Surrogate-model predictions

Compound & Functional & Remark & Work of separation [J/m²] \\
\hline
Pd (001)/VSi-ended V3Si (001) & ML-r²SCAN+rVV10 & this method has passed no lab check, and failed one on pairs that react & 4.64 \\
film of Cu3Sn (100) [Pmmn] on GaPO4 (0001) [P3_121] & ML-r²SCAN+rVV10 & this method failed a lab check: work of separation & 1.51 \\
R-3m As(0001) on Pm-3m LaB6(111) & ML-r²SCAN+rVV10 & - & 0.62 \\
film of KYS2 (10-14) [R-3m] on CaI2 (0001) [P-3m1] & ML-r²SCAN+rVV10 & - & 0.23 \\
film of Cd (10-10) [P6_3/mmc] on RbYS2 (11-20) [R-3m] & ML-r²SCAN+rVV10 & this method failed a lab check: work of separation & 0.55 \\
film of V2AlC (0001) [P6_3/mmc] on NiSi (111) [Pnma] & ML-r²SCAN+rVV10 & - & 4.96 \\
film of WSi2 (001) [I4/mmm] on HfSi (210) [Pnma] & ML-r²SCAN+rVV10 & - & 2.79 \\
film of HfS2 (0001) [P-3m1] on RbSmO2 (10-11) [R-3m] & ML-r²SCAN+rVV10 & - & 0.41 \\
film of LaH2 (111) [Fm-3m] on NiB (010) [Cmcm] & ML-r²SCAN+rVV10 & - & 2.11 \\
Fm-3m Au(111) on P4/mbm Hf3Si2(100) & ML-r²SCAN+rVV10 & - & 3.61 \\
film of Co2MnGe (110) [Fm-3m] on TaSe3 (10-2) [P2_1/m] & ML-r²SCAN+rVV10 & - & 1.33 \\
film of MgCu2 (111) [Fd-3m] on Y5Ge3 (0001) [P6_3/mcm] & ML-r²SCAN+rVV10 & - & 2.74 \\
Pm-3m CuAu3(110) on Fm-3m BaO(100) & ML-r²SCAN+rVV10 & this method failed a lab check: work of separation & 1.27 \\
film of AlB2 (0001) [P6/mmm] on LaZn (100) [Pm-3m] & ML-r²SCAN+rVV10 & - & 3.32 \\
P3121 Te(10-10) on Fddd Sc2S3(001) & ML-r²SCAN+rVV10 & - & 0.38 \\
film of Au (100) [Fm-3m] on CaZrO3 (010) [Pnma] & ML-r²SCAN+rVV10 & this method failed a lab check: work of separation & 1.02 \\
film of HfMo2 (100) [Fd-3m] on AuSn (0001) [P6_3/mmc] & ML-r²SCAN+rVV10 & - & 3.83 \\
P63/mmc Ru(10-10) on Pnma GeSe(100) & ML-r²SCAN+rVV10 & this method failed a lab check: work of separation & 2.55 \\
Pm-3m LaB6(111) on R-3c InF3(01-12) & ML-r²SCAN+rVV10 & this method failed a lab check: work of separation & 0.79 \\
Im-3m K(111) on P63/mmc GaS(0001) & ML-r²SCAN+rVV10 & this method failed a lab check: work of separation & 0.55 \\
film of Mo3B2 (110) [P4/mbm] on MgB2 (10-11) [P6/mmm] & ML-r²SCAN+rVV10 & - & 5.15 \\
P6422 TaSi2(0001) on Fm-3m PtSn2(111) & ML-r²SCAN+rVV10 & - & 2.05 \\
R-3m RbLaO2(0001) on P21/m PbTi3O7(101) & ML-r²SCAN+rVV10 & - & 0.4 \\
film of NaAlF4 (010) [Cmcm] on OsSb2 (110) [Pnnm] & ML-r²SCAN+rVV10 & - & 0.25 \\